Estimated by a model fitted to DFT

1. SiC (P63mc), Ru migration by the interstitial mechanism, 4H, charge +1: ML-r2SCAN meta-GGA migration barrier 2.32 eV
2. zinc-blende indium(III) phosphide, F–Ca complex (FP–CaIn): ML-HSE06 hybrid DFT complex binding energy for neutral defects (positive if bound) 2.26 eV
3. monoclinic hafnia, Mg–Li complex (MgHf–LiHf): ML-estimated HSE06 hybrid DFT complex binding energy for Li(Hf)[-] + Mg(Hf)[2-] ⇌ (Li(Hf)–Mg(Hf))[3-] (positive if bound) 0.41 eV
4. beta-Ga2O3 (C2/m), F on O's site next to interstitial Ga: ML-estimated HSE06 hybrid DFT complex binding energy for Fermi level at the host's own trapped hole's level (positive if bound) -1.16 eV